Output of a DFT surrogate for real and hypothetical materials (not simulated directly).

tetragonal Zn3AlMg8CsSe13 (space group I41/a), Al antisite on the Mg site by ML-r2SCAN with HSE06 band edges (remark: further charges may be stable) → transition level above valence band (+1/0) 2.95 eV
Co on amorphous HfSiO4 by ML-r2SCAN meta-GGA (remark: a learned potential made the glass; this method failed a lab check) → effective work function 4.47 eV
orthorhombic MgTe2O5 (space group Pbcn), Ce-for-Te substitution, Δμ at the growth limit of lowest defect ΔHf by ML-r2SCAN with HSE06 band edges (remark: further charges may be stable) → formation energy with Fermi level in mid gap 1.79 eV
tetragonal AgHF2 (silver bifluoride) (space group I4/mcm), (001)-oriented surface by ML-r2SCAN+D4 → surface energy 0.35 J/m2
cubic ZnSe(110) on rhombohedral Rb2O(0001) by ML-r2SCAN+rVV10 with HSE06 band edges → valence offset (film less substrate) -1.91 eV
tetragonal Al2CaSiN4 (space group I-42m), Al antisite on the Si site by ML-r2SCAN with HSE06 band edges (remark: further charges may be stable) → transition level above valence band (0/-1) 1.00 eV
Be3Hf on amorphous ZrO2 by ML-r2SCAN meta-GGA (remark: a learned potential made the glass; this method failed a lab check) → effective work function 3.76 eV
K3V2AsO8 (space group P1), K and V on each other's sites, charge: 0 by ML-r2SCAN meta-GGA → energy to exchange two nearby atoms 3.68 eV